Surrogate-model predictions

Calculations on the TaIrTe4(001) (Pmn2_1)/HfO2(001) (P4_2/nmc) interface with surrogate r²SCAN+rVV10 (remark: this method failed a lab check: work of separation) yield a work of separation of 0.3 J/m². With surrogate r²SCAN+rVV10, we obtain for the TiSi2(010) (Fddd)/BeS(110) (F-43m) interface (remark: this method failed a lab check: work of separation) a work of separation of 0.76 J/m². With surrogate r²SCAN+rVV10, we obtain for the Bi2Ru2O7(100) (Fd-3m)/RuO2(110) (P4_2/mnm) interface a work of separation of 1.58 J/m². With surrogate r²SCAN+rVV10, we obtain for the YPt3(100) (Pm-3m)/HoRh(110) (Pm-3m) interface a work of separation of 3.81 J/m². Calculations on the Os(0001) (P6_3/mmc)/Hf3AlN(001) (Cmcm) interface with surrogate r²SCAN+rVV10 yield a work of separation of 4.83 J/m². Calculations on the Cu3Au(110) (Pm-3m)/Cu2CdGeTe4(001) (I-42m) interface with surrogate r²SCAN+rVV10 (remark: this method failed a lab check: work of separation) yield a work of separation of 1.37 J/m². With surrogate r²SCAN+rVV10, we obtain for the CuAu(101) (P4/mmm)/Ti3AlN(110) (Pm-3m) interface a work of separation of 3.73 J/m². Calculations on Pm-3m Sr3SnO(110) on Fm-3m Na2Te(110) with surrogate r²SCAN+rVV10 (remark: this method failed a lab check: work of separation) yield a work of separation of 0.65 J/m². With surrogate r²SCAN+rVV10, we obtain for Ba(110) on Ta-terminated Ta2B(001) (CuAl2 type) (remark: this method has passed no lab check, and failed one on pairs that react) a work of separation of 1.91 J/m². Calculations on the AuZn(110) (Pm-3m)/MgGeN2(010) (Pna2_1) interface with surrogate r²SCAN+rVV10 (remark: this method failed a lab check: work of separation) yield a work of separation of 1.81 J/m². With surrogate r²SCAN+rVV10, we obtain for the Ti6Ge5(110) (Ibam)/YPt2(111) (Fd-3m) interface a work of separation of 3.67 J/m². Calculations on Cu(111) on Ca-terminated CaZrO3(010) (orthorhombic perovskite type) with surrogate r²SCAN+rVV10 (remark: this method failed a lab check: a work of adhesion's change between two substrates) yield a work of separation of 1.14 J/m². With surrogate r²SCAN+rVV10, we obtain for the Ti(0001) (P6_3/mmc)/NiO(100) (Fm-3m) interface (remark: this method failed a lab check: work of separation) a work of separation of 2.35 J/m². Calculations on the Ta(100) (Im-3m)/MgAg(111) (Pm-3m) interface with surrogate r²SCAN+rVV10 yield a work of separation of 3.02 J/m². With surrogate r²SCAN+rVV10, we obtain for the TmAu(110) (Pm-3m)/Sr2SnS4(010) (Ama2) interface (remark: this method failed a lab check: work of separation) a work of separation of 1.22 J/m². Calculations on the MoO2(001) (P4_2/mnm)/MgTe2(100) (Pa-3) interface with surrogate r²SCAN+rVV10 (remark: this method failed a lab check: work of separation) yield a work of separation of 0.8 J/m². With surrogate r²SCAN+rVV10, we obtain for Ba(110) on HfGeO4(112) (scheelite type) (remark: this method failed a lab check: a work of adhesion's change between two substrates) a work of separation of 2.39 J/m². With surrogate r²SCAN+rVV10, we obtain for the Pt3Si(11-1) (C2/m)/MoS2(0001) (P6_3/mmc) interface (remark: this method failed a lab check: work of separation) a work of separation of 1.14 J/m². Calculations on the Y2O3(110) (Ia-3)/Dy2O3(110) (Ia-3) interface with surrogate r²SCAN+rVV10 yield a work of separation of 2.93 J/m². With surrogate r²SCAN+rVV10, we obtain for the ScVO4(101) (I4_1/amd)/CuInSe2(101) (I-42d) interface a work of separation of 0.36 J/m². Calculations on the Ta4N5(100) (I4/m)/GdSb(100) (Fm-3m) interface with surrogate r²SCAN+rVV10 yield a work of separation of 2.13 J/m². Calculations on the TaN(10-10) (P-6m2)/Ag2F(01-11) (P-3m1) interface with surrogate r²SCAN+rVV10 yield a work of separation of 1.24 J/m². With surrogate r²SCAN+rVV10, we obtain for Pnma GdScO3(110) on Pmc21 AlInN2(010) [wurtzite (10-10)] a work of separation of 1.49 J/m². With surrogate r²SCAN+rVV10, we obtain for RuAl(110) on BaWO4(001) (scheelite type) (remark: this method failed a lab check: a work of adhesion's change between two substrates) a work of separation of 0.62 J/m².